Neural-network predictions for known or invented materials (not simulated directly)

- junction between InxGa1−xAs (x = 0.25) and In0.875Ga0.125As0.6875P0.3125, (001) orientation, at the in-plane lattice constant of GaAs: ML-HSE06+SOC (remark: this method failed a lab check) ΔEv (first layer relative to the second layer) -0.03 eV
- junction between In0.625Al0.1875Ga0.1875As and Al0.9375Ga0.0625As0.75Sb0.25, (001) orientation, at the in-plane lattice constant of InP: ML-HSE06+SOC (remark: this method failed a lab check) ΔEv (first layer relative to the second layer) 0.06 eV
- junction between AlAs1−xSbx (x = 0.6875) and InxGa1−xAs (x = 0.5625), (001) orientation, at the in-plane lattice constant of GaAs: ML-HSE06+SOC (remark: this method failed a lab check) ΔEv (first layer relative to the second layer) 0.26 eV
- junction between In0.25Al0.5625Ga0.1875As and InxGa1−xP (x = 0.5625), (110) orientation, at the in-plane lattice constant of Ge: ML-HSE06+SOC (remark: this method failed a lab check) ΔEv (first layer relative to the second layer) 0.26 eV
- junction between In0.8125Al0.1875As0.625Sb0.375 and Al0.625Ga0.375As0.0625Sb0.9375, (110) orientation, at the in-plane lattice constant of AlSb: ML-HSE06+SOC (remark: this method failed a lab check) ΔEv (first layer relative to the second layer) -0.10 eV
- junction between In0.4375Ga0.5625As0.9375Sb0.0625 and AlAs1−xSbx (x = 0.4375), (001) orientation, at the in-plane lattice constant of GaAs: ML-HSE06+SOC (remark: this method failed a lab check) ΔEv (first layer relative to the second layer) 0.11 eV
- junction between Si1−xGex (x = 0.21875) and Si1−xGex (x = 0.53125), (001) orientation, at the in-plane lattice constant of Si0.5Ge0.5: ML-HSE06+SOC (remark: this method failed a lab check) ΔEv (first layer relative to the second layer) -0.19 eV
- junction between GaAs1−xSbx (x = 0.4375) and In0.25Al0.625Ga0.125As, (001) orientation, at the in-plane lattice constant of GaAs: ML-HSE06+SOC (remark: this method failed a lab check) ΔEv (first layer relative to the second layer) 0.86 eV
- junction between Al0.875Ga0.125As0.375Sb0.625 and AlAs1−xSbx (x = 0.3125), (001) orientation, at the in-plane lattice constant of InP: ML-HSE06+SOC (remark: this method failed a lab check) ΔEv (first layer relative to the second layer) 0.31 eV
- junction between InxAl1−xSb (x = 0.1875) and InxGa1−xAs (x = 0.25), (001) orientation, at the in-plane lattice constant of InAs: ML-HSE06+SOC (remark: this method failed a lab check) ΔEv (first layer relative to the second layer) 0.10 eV
- junction between AlxGa1−xAs (x = 0.0625) and AlxGa1−xAs (x = 0.6875), (001) orientation, at the in-plane lattice constant of InP: ML-HSE06+SOC (remark: this method failed a lab check) ΔEv (first layer relative to the second layer) 0.36 eV
- junction between MgxZn1−xO (x = 0.125) and AlxGa1−xN (x = 0.0625), (0001) orientation, at the in-plane lattice constant of Mg0.375Zn0.625O: ML-HSE06+SOC (remark: this method failed a lab check) ΔEv (first layer relative to the second layer) -0.01 eV
- Al0.1875Ga0.8125N/In0.125Ga0.875N on Mg0.1875Zn0.8125O(0001): ML-HSE06+SOC (remark: this method failed a lab check) ΔEv (first layer relative to the second layer) -0.19 eV
- junction between InxGa1−xAs (x = 0.875) and In0.4375Al0.5625As0.6875Sb0.3125, (001) orientation, at the in-plane lattice constant of In0.125Al0.875Sb: ML-HSE06+SOC (remark: this method failed a lab check) ΔEv (first layer relative to the second layer) -0.02 eV
- junction between InxAl1−xP (x = 0.0625) and In0.375Al0.375Ga0.25P, (110) orientation, at the in-plane lattice constant of GaAs: ML-HSE06+SOC (remark: this method failed a lab check) ΔEv (first layer relative to the second layer) -0.21 eV
- In0.8125Ga0.1875As0.1875P0.8125/In0.3125Ga0.6875As on InP(001): ML-HSE06+SOC (remark: this method failed a lab check) ΔEv (first layer relative to the second layer) -0.38 eV
- junction between In0.4375Al0.1875Ga0.375As and AlxGa1−xAs (x = 0.375), (110) orientation, at the in-plane lattice constant of InP: ML-HSE06+SOC (remark: this method failed a lab check) ΔEv (first layer relative to the second layer) -0.03 eV
- Zn0.1875Cd0.8125Se/In0.75Al0.25As0.75Sb0.25 on InP(001): ML-HSE06+SOC (remark: this method failed a lab check) ΔEv (first layer relative to the second layer) -1.08 eV
- junction between In0.5625Ga0.4375As0.1875P0.75Sb0.0625 and In0.625Al0.3125Ga0.0625P, (110) orientation, at the in-plane lattice constant of GaAs: ML-HSE06+SOC (remark: this method failed a lab check) ΔEv (first layer relative to the second layer) 0.49 eV
- Ge/MgS0.9375Se0.0625 on Si(110): ML-HSE06+SOC (remark: this method failed a lab check) ΔEv (first layer relative to the second layer) 2.54 eV
- junction between gallium antimonide and InAs1−xPx (x = 0.625), (001) orientation, at the in-plane lattice constant of InP: ML-HSE06+SOC (remark: this method failed a lab check) ΔEv (first layer relative to the second layer) 1.03 eV
- MgS0.875Se0.0625Te0.0625/GaP on GaAs(001): ML-HSE06+SOC (remark: this method failed a lab check) ΔEv (first layer relative to the second layer) -1.39 eV
- junction between In0.75Ga0.25As0.625P0.375 and GaAs1−xSbx (x = 0.8125), (001) orientation, at the in-plane lattice constant of GaSb: ML-HSE06+SOC (remark: this method failed a lab check) ΔEv (first layer relative to the second layer) -0.50 eV
- GaSb/AlAs0.375Sb0.625 on In0.25Al0.75Sb(001): ML-HSE06+SOC (remark: this method failed a lab check) ΔEv (first layer relative to the second layer) 0.51 eV
- junction between AlAs1−xPx (x = 0.75) and GaAs1−xPx (x = 0.75), (110) orientation, at the in-plane lattice constant of Ge: ML-HSE06+SOC (remark: this method failed a lab check) ΔEv (first layer relative to the second layer) -0.60 eV
- junction between InAs1−xPx (x = 0.6875) and In0.8125Al0.1875As0.75P0.25, (001) orientation, at the in-plane lattice constant of In0.3125Al0.6875As0.75P0.25: ML-HSE06+SOC (remark: this method failed a lab check) ΔEv (first layer relative to the second layer) -0.10 eV
- In0.0625Ga0.9375As/In0.25Al0.125Ga0.625As on InP(110): ML-HSE06+SOC (remark: this method failed a lab check) ΔEv (first layer relative to the second layer) 0.12 eV
- junction between InxGa1−xSb (x = 0.125) and In0.125Al0.25Ga0.625As0.0625P0.0625Sb0.875, (001) orientation, at the in-plane lattice constant of InP: ML-HSE06+SOC (remark: this method failed a lab check) ΔEv (first layer relative to the second layer) 0.24 eV
- In0.9375Al0.0625As0.5P0.5/In0.3125Al0.6875As0.5625Sb0.4375 on InP(110): ML-HSE06+SOC (remark: this method failed a lab check) ΔEv (first layer relative to the second layer) -0.37 eV
- GaSb/In0.375Al0.625As0.6875Sb0.3125 on InP(110): ML-HSE06+SOC (remark: this method failed a lab check) ΔEv (first layer relative to the second layer) 0.80 eV
- In0.875Ga0.125As0.4375P0.5625/In0.625Ga0.375As on InAs(001): ML-HSE06+SOC (remark: this method failed a lab check) ΔEv (first layer relative to the second layer) -0.20 eV
- junction between InxGa1−xSb (x = 0.125) and InxGa1−xSb (x = 0.4375), (001) orientation, at the in-plane lattice constant of InAs: ML-HSE06+SOC (remark: this method failed a lab check) ΔEv (first layer relative to the second layer) -0.10 eV